Rough figures, taken from calculations and perturbed at random

With approximate HSE06, we obtain for the 1NN complex of the Ti-on-Hf substitution with C at a site normally held by O in monoclinic HfO2 a position of the +2/-2 level above the VBM of 3.26 eV.